formula; method; remark; n-type Schottky barrier [eV]
TaC(100) (Fm-3m)/ZnGeP2(110) (I-42d) interface; ML-r2SCAN+rVV10 with HSE06 band edges; this method failed a lab check; 1.22
TaN(10-10) (P-6m2)/KSmS2(10-14) (R-3m) interface, lattice match 2; ML-r2SCAN+rVV10 with HSE06 band edges; "this method failed a lab check; 4f levels left out"; 1.69
Pbam Ti9Se2(010) on Fm-3m NaCl(100); ML-r2SCAN+rVV10 with HSE06 band edges; this method failed a lab check; 1.54
PrPt2(111) (Fd-3m)/BeS(110) (F-43m) interface; ML-r2SCAN+rVV10 with HSE06 band edges; "this method failed a lab check; 4f levels left out"; 1.40
TaSi2(10-10) (P6_422)/InN(11-20) (P6_3mc) interface; ML-r2SCAN+rVV10 with HSE06 band edges; this method failed a lab check; -0.84
ThSe(100) (Fm-3m)/HfSiO4(100) (I4_1/amd) interface; ML-r2SCAN+rVV10 with HSE06 band edges; this method failed a lab check; 1.57
NiAs(10-10) (P6_3/mmc)/LiB3O5(100) (Pna2_1) interface, lattice match 2; ML-r2SCAN+rVV10 with HSE06 band edges; this method failed a lab check; 3.73
TaN(100) (Fm-3m)/MgTe2O5(110) (Pbcn) interface; ML-r2SCAN+rVV10 with HSE06 band edges; this method failed a lab check; 1.60
Zr3Te(110) (I-4)/PtP2(100) (Pa-3) interface; ML-r2SCAN+rVV10 with HSE06 band edges; this method failed a lab check; 0.93
P4/mmm MnPd(001) on I4/mmm Ba2HfS4(001); ML-r2SCAN+rVV10 with HSE06 band edges; this method failed a lab check; -0.68
TiAl(110) (P4/mmm)/Rb2PtS2(011) (Immm) interface; ML-r2SCAN+rVV10 with HSE06 band edges; this method failed a lab check; 0.60
LuRh2(110) (Fd-3m)/InS(100) (Pnnm) interface; ML-r2SCAN+rVV10 with HSE06 band edges; this method failed a lab check; 0.20
V2C(010) (Pbcn)/MgSiAs2(101) (I-42d) interface; ML-r2SCAN+rVV10 with HSE06 band edges; this method failed a lab check; 0.74
AlB2(10-12) (P6/mmm)/MgO(100) (Fm-3m) interface; ML-r2SCAN+rVV10 with HSE06 band edges; this method failed a lab check; 2.84
MoO2(100) (P4_2/mnm)/CdSe(11-20) (P6_3mc) interface; ML-r2SCAN+rVV10 with HSE06 band edges; this method failed a lab check; 0.51
Ru(0001) (P6_3/mmc)/BeSe(100) (F-43m) interface; ML-r2SCAN+rVV10 with HSE06 band edges; this method failed a lab check; 1.97